Surrogate-model predictions

compound	theory	remark	work of separation [J/m²]
film of rhombohedral Bi4Se3(0001) on hexagonal CdSe(0001)A	surrogate r²SCAN+rVV10	this method failed a lab check: work of separation	0.4
film of cubic CoSi(111) on cubic Ti3AlC(111)	surrogate r²SCAN+rVV10	-	5.1
film of tetragonal CoPt(001) on cubic KTaO3(100)	surrogate r²SCAN+rVV10	this method failed a lab check: work of separation	0.4
Mo(110) bonded to NiSi2(111)	surrogate r²SCAN+rVV10	this method has passed no lab check, and failed one on pairs that react	3.9
film of hexagonal InGaO3(11-20) on tetragonal ZnSiAs2(101)	surrogate r²SCAN+rVV10	-	0.9
film of cubic LaPb3(111) on cubic Pd(111)	surrogate r²SCAN+rVV10	-	3
film of tetragonal V3B2(110) on trigonal Ge3N4(10-10)	surrogate r²SCAN+rVV10	this method failed a lab check: work of separation	5.1
Fm-3m NaI(110) on Fm-3m LiBr(100)	surrogate r²SCAN+rVV10	-	0.2
P213 PdGa(110) on P63/mmc Ti(10-10)	surrogate r²SCAN+rVV10	-	3.8
film of cubic Cr3Si(100) on cubic MgPd(110)	surrogate r²SCAN+rVV10	-	3
film of rhombohedral Ti5Al2C3(0001) on tetragonal CuGaTe2(103)	surrogate r²SCAN+rVV10	this method failed a lab check: work of separation	2.9
film of tetragonal Nb3B2(110) on tetragonal Mo2N(001)	surrogate r²SCAN+rVV10	-	4.2
film of orthorhombic WP2(010) on rhombohedral RbTmS2(10-11)	surrogate r²SCAN+rVV10	this method failed a lab check: work of separation	0.6
film of cubic VH2(110) on cubic SrMg(100)	surrogate r²SCAN+rVV10	-	2.1
film of cubic ScN(100) on hexagonal LiO(0001)	surrogate r²SCAN+rVV10	-	1.1
Mo(110) bonded to ZnTiO3(10−14)	surrogate r²SCAN+rVV10	this method failed a lab check: a work of adhesion's change between two substrates	2.1
film of tetragonal Ca2ZnN2(001) on rhombohedral KLaTe2(0001)	surrogate r²SCAN+rVV10	-	0.3
film of cubic CsBr(110) on monoclinic AlNbO4(110)	surrogate r²SCAN+rVV10	-	0.7
film of cubic ErSb(100) on tetragonal Sr4P2O(001)	surrogate r²SCAN+rVV10	this method failed a lab check: work of separation	0.7
P-3m1 Ti2O(0001) on F-43m ZnTe(111)B	surrogate r²SCAN+rVV10	this method failed a lab check: work of separation	2.3
film of monoclinic TaSe3(10-1) on rhombohedral SrSn2As2(0001)	surrogate r²SCAN+rVV10	-	0.3
film of hexagonal Pd2Ge(10-10) on monoclinic HgCdO2(11-1)	surrogate r²SCAN+rVV10	this method failed a lab check: work of separation	1.9
film of cubic InTe(100) on rhombohedral Sb2Te3(0001)	surrogate r²SCAN+rVV10	this method failed a lab check: work of separation	0.3
film of monoclinic As2Se3(010) on cubic K3OI(110)	surrogate r²SCAN+rVV10	-	0.3